ML-r2SCAN+rVV10 with HSE06 band edges predicts that PdBi2/monolayer BiOBr (remark: this method failed a lab check) has a Schottky barrier Φn of -0.4 eV.

ML-r2SCAN+rVV10 with HSE06 band edges predicts that Au(111)/monolayer SnSe (remark: this method failed a lab check) has a Schottky barrier Φn of 1.0 eV.